Within ML-r²SCAN, Ba5Al2Si3O14 (space group C2/c) is found to have an optical permittivity ε_opt of 2.99. Bi3O4I (space group Pna2_1, #33) was studied in ML-r2SCAN+U, where its optical permittivity ε_opt equals 5.78. Within an ML model of a dielectric-dependent hybrid + SOC, the junction between K0.5Na0.5Ta0.25Nb0.75O3 and YGaO3, coherently strained to (001)-oriented BaTiO3 (remark: this method failed a lab check) is found to have a valence band offset ΔE_v (positive if lower in YGaO3) of 0.19 eV. The (001) surface of BeGa2GeN4 (space group I-42m) (from the bulk band edges) was studied in ML-r²SCAN, where its ionization potential equals 5.25 eV. Ac2FeGaO6(0001) (space group R32, #155) (from the bulk band edges) was studied in ML-HSE, where its ionization potential equals 5.58 eV. AgCSeO3F3(01-12) (space group R-3, #148) (from the bulk band edges) was studied in ML-r²SCAN, where its ionization potential equals 6.54 eV. Within ML-r2SCAN+rVV10, the interface between Ir(001) and AlPO4(10−12) (berlinite type) (remark: this method failed a lab check) is found to have an ideal work of separation of 0.91 J m⁻². Zn2SiSnSbP3 (space group C2, #5) was studied in ML-r2SCAN+rVV10, where its G equals 43.5 GPa. Within ML-r²SCAN, amorphous Si63N28B5H4 at 2.424 g/cm³ (remark: a learned potential made the glass) is found to have a DC dielectric constant of 13.7. a-HfSiO4 with a VNi overlayer was studied in ML-r²SCAN (remark: a learned potential made the glass; this method failed a lab check), where its effective work function of the metal on the dielectric equals 4.33 eV. Within ML-r2SCAN+rVV10, the (130) surface of ScGeSe3 (space group Cmc21) is found to have a surface energy σ of 0.38 J m⁻². monolayer h-BN on ZrC(100) was studied in ML-r2SCAN+rVV10, where its W_ad (unrelaxed) equals 0.36 J m⁻². ScNbO4 (space group C2/c, #15) was studied in ML-GW (G₀W₀@r2SCAN), where its predicted energy band gap equals 5.42 eV. Within ML-r2SCAN+rVV10, Tl2Np2ZrSe6 (space group C2/m, #12) (300 K) is found to have an isotope-pure lattice thermal conductivity (LTC) of 0.95 W/m-K. Within ML-r2SCAN+rVV10, the interface between Zr(0001) and Ta2O5(111) (B-type pentoxide type) (remark: this method failed a lab check) is found to have an ideal work of separation of 2.79 J m⁻². Within ML-HSE06 with spin-orbit coupling where it matters, averaged at 300 K, over all directions, NaPrTe2 (space group Fd-3m, #227) is found to have an avg. m_h* at the HSE06 level of 0.62 m₀. Within ML-r²SCAN, copper dissolved at low concentration in Fe (space group Pm-3n, #223) is found to have a dissolution energy from the elemental solute of 0.54 eV. Within ML-r2SCAN+rVV10 with HSE06 band edges, Pm-3m Pd3Sn(111) on Pnma AlO2H(100), fit 2 (remark: this method failed a lab check) is found to have an electron barrier height of 3.94 eV. PbOF2 (space group Pca21) was studied in ML-r2SCAN+rVV10, where its effective mass of holes equals 5.1 m₀. Yb5Be2As4Pd5 (space group I4/m, #87) was studied in ML-GGA-PBEsol, where its resistivity ρ at 300 K equals 44.5 μΩ cm. Within ML-HSE, Sc2V3Te2Ru2W2 (space group C2, #5) is found to have a predicted energy band gap of 0.00 eV. Ba4Nb9HO16 (space group Cmmm, #65) was studied in ML-r²SCAN, where its predicted energy band gap equals 0.00 eV. Mg3NiN2F2 (space group R-3m, #166) (300 K) was studied in ML-r²SCAN, where its isotope-pure lattice thermal conductivity (LTC) equals 13.3 W/m-K. Cr2B9P13 (space group P3m1, #156) was studied in ML-r²SCAN, where its static relative permittivity equals 14.1. Within ML-r²SCAN, tungsten dissolved at low concentration in alpha-Ta is found to have a dissolution energy from the elemental solute of -0.17 eV. Within ML-r2SCAN+rVV10 with HSE06 band edges, antimony on the germanium site in Ge8Se7S (space group P-1, #2) (in the growth environment that most promotes this defect) (remark: further charges may be stable) is found to have a defect formation energy at mid-gap of 0.70 eV. SmSiPb (space group P-62m, #189) was studied in ML-r²SCAN, where its resistivity ρ at 300 K equals 53 μΩ cm. Within an ML model of a dielectric-dependent hybrid + SOC, the junction between KTaO3 and PbTi0.75Hf0.25O3, coherently strained to (001)-oriented BaHf0.75Ge0.25O3 (remark: this method failed a lab check) is found to have a conduction band offset ΔE_c (positive if lower in KTaO3) of -0.26 eV. Sr2MoO3F4 (space group Cc, #9) was studied in ML-HSE, where its optical permittivity ε_opt equals 2.86. a W2B/GaN(0001) Schottky contact was studied in ML-r²SCAN, where its γ_int equals 2.61 J m⁻². Y3Ni5Ti19 (space group Cmcm) was studied in ML-r²SCAN, where its compression modulus equals 109 GPa. Cs3Ag2F8 (space group Fmm2) was studied in ML-r2SCAN+U, where its predicted energy band gap equals 0.32 eV.